Estimates, from a fitted model

For each compound: ML-estimated bandgap [eV]; ML-estimated volume per atom [Å^3]; ML-estimated bulk modulus B [GPa]
ZnInCsSe3 2.53 31.3 22.3
CH3O7SSr 7.21 10.80 40.9
PtCoY2O6 1.85 11.56 191
CsNaZr0.4Ce0.6O3 3.41 17.27 64
RbNd0.1Pr0.9O2 4.31 19.08 73
CdSrTe4Ge 1.09 33.1 26.7
AgRb2SbBr6 2.14 34.7 22.2
ZrS1.79Se0.21 1.53 22.9 40.2